Surrogate-model predictions

{"formula": "zinc-blende GaAs", "sg": "F-43m", "case": "Ga on As's site next to W on Ga's site", "xc": "ML-predicted DFT-HSE06", "remark": "shallow levels aren't counted", "(0/+1) level relative to the valence band maximum [eV]": 0.82}
{"formula": "bixbyite Y2O3", "case": "Be_Y-Be_Y", "xc": "estimated DFT-HSE06", "remark": "shallow levels aren't counted", "(−2/0) level relative to the valence band maximum [eV]": 1.86}
{"formula": "tetragonal SrTiO3", "sg": "I4/mcm", "case": "Lu_Sr-V_Ti", "xc": "estimated DFT-HSE06", "remark": "shallow levels aren't counted", "(−3/+1) level relative to the valence band maximum [eV]": 1.2}
{"formula": "monoclinic HfZrO4", "sg": "Pc", "case": "B_Zr-Y_Hf, alloy with ordered site occupancy", "xc": "ML-predicted DFT-HSE06", "remark": "shallow levels aren't counted", "(−4/−2) level relative to the valence band maximum [eV]": 5.5}
{"formula": "2H-WS2", "sg": "P63/mmc", "case": "O_S-Ti_W", "xc": "ML-estimated DFT-HSE06", "remark": "shallow levels aren't counted", "(−2/−1) level relative to the valence band maximum [eV]": 0.71}
{"formula": "monoclinic HfO2", "case": "Se_O-F_i", "xc": "ML-estimated DFT-HSE06", "remark": "shallow levels aren't counted", "(+1/+3) level relative to the valence band maximum [eV]": 1.41}
{"formula": "theta-Al2O3", "case": "Mg_Al-C_i", "xc": "surrogate DFT-HSE06", "remark": "shallow levels aren't counted", "(−1/0) level relative to the valence band maximum [eV]": 3.76}
{"formula": "wurtzite BeO", "sg": "P63mc", "case": "Nb_Be-Cl_i", "xc": "ML-estimated DFT-HSE06", "remark": "shallow levels aren't counted", "(0/+1) level relative to the valence band maximum [eV]": 4.86}
{"formula": "4H-SiC", "case": "F_C-Zn_C", "xc": "ML-estimated DFT-HSE06", "remark": "shallow levels aren't counted", "(−1/0) level relative to the valence band maximum [eV]": 1.81}
{"formula": "β-Si3N4", "sg": "P63/m", "case": "I_N-O_i", "xc": "ML-DFT-HSE06", "remark": "shallow levels aren't counted", "(0/+2) level relative to the valence band maximum [eV]": 1.07}
{"formula": "cubic InP", "sg": "F-43m", "case": "complex of I at the P position and an interstitial vanadium atom", "xc": "estimated DFT-HSE06", "remark": "shallow levels aren't counted", "(+1/+2) level relative to the valence band maximum [eV]": 0.91}
{"formula": "rutile (TiO2)", "case": "Al_Ti-Te_O", "xc": "ML-predicted DFT-HSE06", "remark": "shallow levels aren't counted", "(+5/+6) level relative to the valence band maximum [eV]": 0.26}
{"formula": "Si-I", "case": "Cu_i-F_i", "xc": "surrogate DFT-HSE06", "remark": "shallow levels aren't counted", "(0/+2) level relative to the valence band maximum [eV]": 0.27}
{"formula": "cubic BAs", "case": "Fe_B-H_i", "xc": "ML-DFT-HSE06", "remark": "shallow levels aren't counted", "(−1/0) level relative to the valence band maximum [eV]": 1.55}
{"formula": "beta-Ga2O3", "sg": "C2/m", "case": "Si on O's site next to interstitial N", "xc": "estimated DFT-HSE06", "remark": "shallow levels aren't counted", "(+1/+3) level relative to the valence band maximum [eV]": 2.53}
{"formula": "zinc-blende AlAs", "case": "N_As-W_Al", "xc": "ML-estimated DFT-HSE06", "remark": "shallow levels aren't counted", "(−1/0) level relative to the valence band maximum [eV]": 1.78}
{"formula": "ZrSiO4", "sg": "I41/amd", "case": "Nb on Zr's site next to Y on Si's site", "xc": "estimated DFT-HSE06", "remark": "shallow levels aren't counted", "(−2/−1) level relative to the valence band maximum [eV]": 5.91}
{"formula": "monoclinic ZrO2", "sg": "P21/c", "case": "N on O's site next to interstitial Fe", "xc": "ML-predicted DFT-HSE06", "remark": "shallow levels aren't counted", "(+1/+2) level relative to the valence band maximum [eV]": 1.99}
{"formula": "2H-MoS2", "case": "F_S-Te_S", "xc": "ML-estimated DFT-HSE06", "remark": "shallow levels aren't counted", "(0/+1) level relative to the valence band maximum [eV]": 0.51}
{"formula": "rutile GeO2", "case": "Y_Ge-Cr_i", "xc": "estimated DFT-HSE06", "remark": "shallow levels aren't counted", "(+1/+2) level relative to the valence band maximum [eV]": 1.74}